Estimates from a network trained on simulations.

Crystal, Space group, System, Functional, Remark, Result
amorphous Hf94Zr6 oxynitride with 35% N, -, -, ML-r²SCAN+rVV10, a learned potential made the glass, E 164 GPa
CrB2 on Ge(001), -, -, ML-DFT (r2SCAN), -, γ_int 1.72 J/m^2
KLaYTaO6, Pnma, -, ML-DFT (r2SCAN), -, bulk modulus 132 GPa
Fe, Fm-3m, dilute Te solute, ML-DFT (r2SCAN), -, solution energy relative to the elemental solute 1.39 eV
SnZr3O8, I-42m, "zirconium on the tin site, growth conditions most conducive to defect formation", ML-r²SCAN with HSE06 band edges, further charges may be stable, defect formation energy at mid-gap 0.01 eV
Zn (zinc), P4132, dilute Al impurity, ML-DFT (r2SCAN), -, solution energy relative to the elemental solute 0.09 eV
Rb5LaBi4Te10, I41/a, "neutral tellurium vacancy, μ_Te at the Te-rich limit", ML-r²SCAN+rVV10, -, formation energy E_f 2.27 eV
BaTeO2(SO4), P1, -, ML-hybrid DFT (HSE06), -, estimated band-gap energy 4.71 eV
Co2OCl2, P1, "neutral Cl vacancy, Cl-rich", ML-DFT (r2SCAN), -, formation energy E_f 3.45 eV
LaInSb (1 0 0) surface, P4/nmm, -, ML-DFT-PBEsol, -, surface formation energy 0.69 J/m^2
YCdTeP3, R3m, -, ML-r²SCAN+rVV10, -, bulk modulus 48.5 GPa
Y2TiO3(O2)2, P212121, -, ML-hybrid DFT (HSE06), -, electronic dielectric constant 3.77